These calculated values have been blurred a little, so none is exact

Crystal	Symmetry	System	Functional	Remark	Result
monoclinic IGZO	P2/m	vacancy–Li complex (V<sub>Zn</sub>–Li<sub>Zn</sub>), chemically ordered alloy	approximate hybrid DFT (HSE06)	-	binding energy (positive if they attract) (Li_Zn(-1) + v_Zn(-2) → Li_Zn–v_Zn(-3)) -0.74 eV
zinc(II) oxide	-	S–Na complex (S<sub>O</sub>–Na<sub>Zn</sub>)	approximate hybrid DFT (HSE06)	a level of Na_Zn may be missing; the host may rearrange around S_O(+2)	binding energy (positive if they attract) (Na_Zn(-1) + S_O(+2) → Na_Zn–S_O(+1)) 1.71 eV
α-quartz SiO2	P3221	B on Si's site next to interstitial Li	approximate hybrid DFT (HSE06)	the host may rearrange around B_Si–Li_i(-2); some electrons of B_Si–Li_i(-2) may be the host's own; B_Si–Li_i(-2) may not be converged	transition level above valence band (0/-2) 7.43 eV
α-quartz germania	P3<sub>1</sub>21	Ru hopping between interstitial positions, 2+ charge state, unpaired electrons: 2	approximate DFT (r2SCAN)	If the spin changes on the way, to 4 unpaired electrons, the barrier in r2SCAN could be as low as 0.44 eV; If the spin changes on the way, to 4 unpaired electrons, the barrier in HSE06 could be as low as 0.42 eV	migration barrier (along [0 0 1]) 0.28 eV
silicon	-	Pt–In complex (Pt<sub>Si</sub>–In<sub>Si</sub>)	approximate hybrid DFT (HSE06)	-	transition level above valence band (0/-1) 0.92 eV
bulk 2H-molybdenum disulphide	P6<sub>3</sub>/mmc	Pt hopping between interstitial positions, neutral charge state	approximate DFT (r2SCAN)	r2SCAN's barrier changed by -0.10 eV from the smaller supercell to the larger, so it may not be converged in the cell's size	migration barrier (within the (0 0 1) plane) 0.9 eV
cubic boron nitride	F-43m	Mg–C complex (Mg<sub>B</sub>–C<sub>N</sub>)	approximate hybrid DFT (HSE06)	-	transition level above valence band (0/-1) 1.86 eV
rutile titania	P4<sub>2</sub>/mnm	Au hopping between interstitial positions, 1+ charge state	approximate hybrid DFT (HSE06)	-	migration barrier (along [0 0 1]) 1.11 eV
monoclinic HZO	Pc	W–N complex (W<sub>Hf</sub>–N<sub>O</sub>), chemically ordered alloy	approximate hybrid DFT (HSE06)	a level of N_O–W_Hf may be missing	binding energy (positive if they attract) (N_O(-1) + W_Hf(0) → N_O–W_Hf(-1)) 0.18 eV
zircon-type hafnium orthosilicate	-	Si-on-Hf antisite defect	approximate hybrid DFT (HSE06)	the host may rearrange around Si_Hf(+2)	transition level above valence band (+2/+1) 0.52 eV
tetragonal stannous oxide	P4/nmm	O-vacancy-assisted migration of O-site S, 2+ charge state	approximate hybrid DFT (HSE06)	-	migration barrier (within the (0 0 1) plane) 0.55 eV
monoclinic gallium(III) oxide	-	Zn–Ge complex (Zn<sub>Ga</sub>–Ge<sub>Ga</sub>)	approximate hybrid DFT (HSE06)	-	transition level above valence band (+2/+1) 0.28 eV
monoclinic zirconium dioxide	P2<sub>1</sub>/c	B hopping between interstitial positions, 3+ charge state	approximate hybrid DFT (HSE06)	-	migration barrier (along [0 0 1]) 0.86 eV
gallium(III) nitride	-	Mn–F complex (Mn<sub>Ga</sub>–F<sub>N</sub>)	approximate hybrid DFT (HSE06)	-	transition level below conduction band (+2/+1) 2.41 eV
alpha-aluminum oxide	R-3c	F–Ca complex (F<sub>O</sub>–Ca<sub>Al</sub>)	approximate hybrid DFT (HSE06)	-	binding energy (positive if they attract) (Ca_Al(+1) + F_O(+1) → Ca_Al–F_O(+2)) 0.11 eV
ferroelectric orthorhombic hafnia	-	Si–N complex (Si<sub>Hf</sub>–N<sub>O</sub>)	approximate hybrid DFT (HSE06)	-	transition level above valence band (+1/-1) 2.18 eV
4H-SiC	P63mc	Sc on Si's site next to Sc on Si's site	approximate hybrid DFT (HSE06)	-	binding energy (positive if they attract) (Sc_Si(-1) + Sc_Si(0) → Sc_Si–Sc_Si(-1)) 0.17 eV
zinc(II) selenide	-	vacancy–Al complex (V<sub>Se</sub>–Al<sub>Zn</sub>)	approximate hybrid DFT (HSE06)	-	binding energy (positive if they attract) (Al_Zn(+1) + v_Se(0) → Al_Zn–v_Se(+1)) -0.12 eV
α-calcium fluoride	-	H–O complex (H<sub>i</sub>–O<sub>F</sub>)	approximate hybrid DFT (HSE06)	the host may rearrange around O_F(+2)	binding energy (positive if they attract) (Fermi level at the host's own trapped hole's level) -0.6 eV
ordered zincblende InGaAs<sub>2</sub>	P-4m2	Ag hopping between interstitial positions, 1+ charge state	approximate DFT (r2SCAN)	-	migration barrier (in all three dimensions) 0.3 eV
C	Fd-3m	O on C's site next to O on C's site	approximate hybrid DFT (HSE06)	-	transition level above valence band (+1/0) 2.05 eV
aluminum nitride	-	Be–Be complex (Be<sub>Al</sub>–Be<sub>Al</sub>)	approximate hybrid DFT (HSE06)	the host may rearrange around Be_Al–Be_Al(+1)	binding energy (positive if they attract) (Be_Al(0) + Be_Al(0) + h⁺ → Be_Al–Be_Al(+1)) 0.9 eV
β-silicon nitride	P6<sub>3</sub>/m	Ca hopping between interstitial positions, 2+ charge state	approximate hybrid DFT (HSE06)	-	migration barrier (along [0 0 1]) 0.06 eV
hexagonal lanthana	-	O–H complex (O<sub>i</sub>–H<sub>i</sub>)	approximate hybrid DFT (HSE06)	the host may rearrange around H_i–O_i(-3); H_i–O_i(-3) may not be converged	transition level below conduction band (-1/-3) 1.29 eV